formula	symmetry	case	method	remark	result
WC(10-11) (P-6m2)/CuAlS2(101) (I-42d)	-	-	ML-r²SCAN+rVV10 with HSE06 band edges	this method failed a lab check	electron injection barrier 1.68 eV
melt-quenched amorphous silicon aluminum oxynitride (Si0.91Al0.09O0.878N0.718)	-	-	ML-r²SCAN+rVV10	a learned potential made the glass	density ρ 2.73 g/cm3
GeBN2Cl	P21	-	ML-r²SCAN+rVV10	-	ΔH_f -0.85 eV atom⁻¹
Na3As	P63/mmc	(10-11) surface, from the bulk band edges	ML-r2SCAN meta-GGA	-	E_vac − E_VBM 2.68 eV
As2Te3	P-3m1	temperature: 300	ML-r²SCAN+rVV10	-	κ_L (avg., isotopically pure, 300 K, r2SCAN-BTE) 1.47 W/m-K
SmY8Sc7O24	P63mc	-	ML-r2SCAN meta-GGA	-	static k value 17.8
Zn4Ti3Ge3O16	P1	-	ML-HSE06 hybrid DFT	-	estimated band gap 4.38 eV
Ga2ThSe3	P21/m	-	ML-r²SCAN+rVV10	-	shear elastic modulus 17.2 GPa